monolayer PbI2 supported on PtTe2 by ML-r²SCAN+rVV10 with HSE06 band edges (remark: this method failed a lab check) -> n-type barrier height 0.13 eV
monolayer BiOBr supported on Pd(100) by ML-r²SCAN+rVV10 with HSE06 band edges (remark: this method failed a lab check) -> n-type barrier height -0.23 eV